Neural-network predictions for known or invented materials (not first-principles results):

RbNdTe2 in P3, no. 143
functional: ML-r2SCAN
bulk modulus: 26.5 GPa